Machine-learning estimates, not calculations

According to surrogate r2SCAN+rVV10, Pbam Y<sub>4</sub>C<sub>5</sub>(010) on top of R-3m Ca<sub>2</sub>AsI(10-14) (remark: this method failed a lab check: work of separation) has an interface separation energy of 0.95 J m⁻².

At the surrogate r2SCAN+rVV10 level, a NaScO2(10-14) (R-3m)/RbLaS2(10-14) (R-3m) stack shows an interface separation energy of 0.59 J m⁻².